Properties predicted by machine learning for real and hypothetical materials

ML-r²SCAN run on monoclinic Ba3Ge4Mn7 (No. 12) finished: reflectance at 550 nm = 43 %
ML-r²SCAN run on hexagonal GaNiSc (No. 194) finished: reflectance at 550 nm = 51 %
ML-r²SCAN run on cubic AlGaRuSb (No. 216) finished: reflectance at 550 nm = 50 %
ML-r²SCAN run on hexagonal CuNiSi8Zr8 (No. 193) finished: reflectance at 550 nm = 50 %
ML-r²SCAN run on orthorhombic CuPtTb2 (No. 26) finished: reflectance at 550 nm = 48 %
ML-r²SCAN run on triclinic Hf2Nb2Pt6TaV (No. 1) finished: reflectance at 550 nm = 55 %
ML-r²SCAN run on orthorhombic Ga2Ir2RhSbY3 (No. 38) finished: reflectance at 550 nm = 45 %
ML-r²SCAN run on cubic GaSnZn (No. 216) finished: reflectance at 550 nm = 86 %